Machine-learning estimates, not calculations

Within ML-predicted r2SCAN+rVV10, a Ga₂AsP(112) [zincblende (110)]/FeS₂(100) stack is found to have a work of interfacial separation of 0.88 J m-2.
a VB₂(10-12)/Cs₂O(0001) stack was studied in ML-predicted r2SCAN+rVV10 (remark: this method failed a lab check: work of separation), where its work of interfacial separation equals 0.67 J m-2.
Within ML-predicted r2SCAN+rVV10, a Sr(10-10)/SiC(110) (F-43m) stack (remark: this method failed a lab check: work of separation) is found to have a work of interfacial separation of 2.04 J m-2.
Within ML-predicted r2SCAN+rVV10, a PdHg(101)/NdRhO₃(011) stack (remark: this method failed a lab check: work of separation) is found to have a work of interfacial separation of 1.66 J m-2.
a TiW(111) [bcc (111)]/BeF₂(10-11) stack was studied in ML-predicted r2SCAN+rVV10 (remark: this method failed a lab check: work of separation), where its work of interfacial separation equals 1.28 J m-2.
Ag(001) on NbB(111) (CrB structure) was studied in ML-predicted r2SCAN+rVV10 (remark: this method has passed no lab check, and failed one on pairs that react), where its work of separation (WoS) equals 2.64 J m-2.
RuAl(110) on Si-ended Mo3Si(110) (A15 structure) was studied in ML-predicted r2SCAN+rVV10 (remark: this method has passed no lab check, and failed one on pairs that react), where its work of separation (WoS) equals 4.17 J m-2.
the Si-terminated W₅Si₃(110) (W5Si3 type)/Bi(0001) interface was studied in ML-predicted r2SCAN+rVV10 (remark: this method has passed no lab check, and failed one on pairs that react), where its work of separation (WoS) equals 0.8 J m-2.
Within ML-predicted r2SCAN+rVV10, a TiO₂(100) (P4₂/mnm)/RbTmO₂(0001) stack is found to have a work of interfacial separation of 0.43 J m-2.
a ScGe(111)/Hf₅Ge₃(10-10) stack was studied in ML-predicted r2SCAN+rVV10, where its work of interfacial separation equals 3.09 J m-2.
Within ML-predicted r2SCAN+rVV10, a Hf₅Al₃N(10-10)/ThNiSn(110) stack (remark: this method failed a lab check: work of separation) is found to have a work of interfacial separation of 2.87 J m-2.
a cubic GeTe(100)/rhombohedral LaAlO₃(11-20) stack was studied in ML-predicted r2SCAN+rVV10, where its work of interfacial separation equals 0.6 J m-2.
Pm-3n Nb3Pt(110) on Fm-3m SrCl2(110) was studied in ML-predicted r2SCAN+rVV10 (remark: this method failed a lab check: work of separation), where its work of interfacial separation equals 1.1 J m-2.
Within ML-predicted r2SCAN+rVV10, Fd-3m LaMg2(110) on I-42d SiO2(100) (remark: this method failed a lab check: work of separation) is found to have a work of interfacial separation of 2.71 J m-2.
Fm-3m Ni(111) on P-3m1 Nd2O3(0001) was studied in ML-predicted r2SCAN+rVV10 (remark: this method failed a lab check: work of separation), where its work of interfacial separation equals 1.51 J m-2.
Within ML-predicted r2SCAN+rVV10, a Ca₂Ta₂O₇(110)/cubic LaAlO₃(110) stack is found to have a work of interfacial separation of 1.12 J m-2.
Within ML-predicted r2SCAN+rVV10, a Ba₃P₄(010)/Li₂Te(111) stack is found to have a work of interfacial separation of 0.57 J m-2.
Within ML-predicted r2SCAN+rVV10, P6/mmm NdGa2(10-12) on I4/mmm Gd2BiO2(001) is found to have a work of interfacial separation of 2.39 J m-2.
Within ML-predicted r2SCAN+rVV10, Fm-3m Co2MnSi(110) on Pmmn Cu3Al(001) is found to have a work of interfacial separation of 3.18 J m-2.
Within ML-predicted r2SCAN+rVV10, an Os(0001)/GeS(100) stack (remark: this method failed a lab check: work of separation) is found to have a work of interfacial separation of 1.72 J m-2.
I-42d CuGaS2(101) on R-3m BaGeF6(11-20) was studied in ML-predicted r2SCAN+rVV10, where its work of interfacial separation equals 0.24 J m-2.
Within ML-predicted r2SCAN+rVV10, P63mc MoN(10-11) on P4/mmm FeNi(101) is found to have a work of interfacial separation of 3.63 J m-2.
Within ML-predicted r2SCAN+rVV10, a WSi₂(101)/Ta(110) stack is found to have a work of interfacial separation of 4.61 J m-2.
a Ni₂In₃(0001)/Pt₃Ge₂(100) stack was studied in ML-predicted r2SCAN+rVV10, where its work of interfacial separation equals 2.84 J m-2.
Within ML-predicted r2SCAN+rVV10, a Mo₃B₂(110)/TaMoN(001) stack is found to have a work of interfacial separation of 3.17 J m-2.
an IrGe₄(10-10)/CoSn₂(100) stack was studied in ML-predicted r2SCAN+rVV10, where its work of interfacial separation equals 1.6 J m-2.
Within ML-predicted r2SCAN+rVV10, I-42d MgSiAs2(001) on C2/m Al2O3(100) is found to have a work of interfacial separation of 0.6 J m-2.
Within ML-predicted r2SCAN+rVV10, Cmcm Nb2B3(010) on Cmcm BaPdS2(010) (remark: this method failed a lab check: work of separation) is found to have a work of interfacial separation of 2.27 J m-2.
Within ML-predicted r2SCAN+rVV10, the Y₂Si₂O₇(110) (thortveitite type)/La(001) interface (remark: this method failed a lab check: a work of adhesion's change between two substrates) is found to have a work of separation (WoS) of 1.17 J m-2.
Fm-3m Co2MnAl(100) on I-42d AgGaS2(101) was studied in ML-predicted r2SCAN+rVV10 (remark: this method failed a lab check: work of separation), where its work of interfacial separation equals 2.12 J m-2.
an AuZn(111)/Cu₃Au(111) stack was studied in ML-predicted r2SCAN+rVV10, where its work of interfacial separation equals 2.53 J m-2.
a CoPt(001)/Hf₅Si₃(10-10) stack was studied in ML-predicted r2SCAN+rVV10, where its work of interfacial separation equals 5.28 J m-2.